Surrogate-model predictions for real and hypothetical materials:

Within ML-r²SCAN, Au10 Ca3 Co3 Ni8 Zn11 (I4mm, no. 107) is found to have a spectral width of the hyperbolic regime of 0.00 eV.
LaZn$_3$Ga intermetallic (Cmme, no. 67) was studied in ML-r²SCAN, where its spectral width of the hyperbolic regime equals 0.00 eV.